Machine-learning estimates, not calculations

crystal	functional	remark	work of separation [J/m²]
cubic ZnTe(111)B with a fcc Cu(111) overlayer	ML-predicted r²SCAN+rVV10	this method failed a lab check: work of separation	1.04
cubic TlBr(110) with an orthorhombic SiS₂(010) overlayer	ML-predicted r²SCAN+rVV10	-	0.25
rutile-type RuO₂(101) with a tetragonal Mo₂N(101) overlayer	ML-predicted r²SCAN+rVV10	-	4.45
tetragonal BaTe₂(112) with a monoclinic NbSe₃(001) overlayer	ML-predicted r²SCAN+rVV10	this method failed a lab check: work of separation	0.57